ML-r²SCAN with hybrid band edges predicts that a-Al0.9Ta0.1O1.16N0.29 on top of 1L MoS2 (remark: a learned potential made the glass; this method failed a lab check) has a ΔEc (barrier for electrons) of 2.0 eV.
ML-r2SCAN predicts that BeTiF6 in R-3 (evaluated at temperature T = 300 K) has a lattice thermal conductivity κl in the absence of isotopic disorder of 4 W/mK.
ML-r2SCAN gives In3PN2 in P4mm an estimated VBM–CBM gap of 0.0 eV.
ML-r²SCAN+rVV10 gives the MnSb2F12 bilayer (remark: this method failed a lab check) a work of separation of 0.28 J/m^2.